compound; symmetry; case; functional; remark; transition level above valence band (+1/0) [eV]
monoclinic C14H10O6S; P21/m; V_O defect; ML-r2SCAN+rVV10 with HSE06 band edges; further charges may be stable; 0.14
Sr2Si; Pnma; interstitial Sr; ML-r2SCAN with HSE06 band edges; further charges may be stable; 0.81
hexagonal NaNbO3 (sodium niobate); P63/mmc; Ta_Nb defect; ML-HSE06; further charges may be stable; 0.81
tetragonal AgCuCdSiS4; I-4; Sn_Cd defect; ML-HSE06; further charges may be stable; 0.87
MgSiAs2; I-42d; As vacancy; ML-DD-RSH-CAM; further charges may be stable; 0.77
hexagonal MoSeS (molybdenum sulfide selenide); P63mc; Re_Mo defect; ML-r2SCAN+rVV10 with HSE06 band edges; further charges may be stable; 0.99
cubic Mg3CdSe4; P-43m; Se_i defect; ML-HSE06; further charges may be stable; 0.52
rhombohedral BaGeF6 (barium hexafluorogermanate); R-3m; S_F defect; ML-HSE06; further charges may be stable; 3.26
Sr2AlSnP; P21/m; Sn vacancy; ML-DD-RSH-CAM; further charges may be stable; 0.49
trigonal Ba3CaSb2O9; P-3m1; V_O defect; ML-r2SCAN with HSE06 band edges; further charges may be stable; 2.50
Cd2GeSnP4; I-4; Ge on Cd's site; ML-HSE06; further charges may be stable; 1.10
cubic Mg3ZnS4; P-43m; S_i defect; ML-HSE06; further charges may be stable; 0.56